## film of NiAl(110) on calcite-type MgCO3(10−14)
ML-r2SCAN+rVV10 results
remark: this method failed a lab check
work of separation W_sep: 0.41 J m-2

## Sn(100) on La-ended La2SiO5(010) (X1 oxyorthosilicate structure)
ML-r2SCAN+rVV10 results
remark: this method failed a lab check
work of separation W_sep: 0.60 J m-2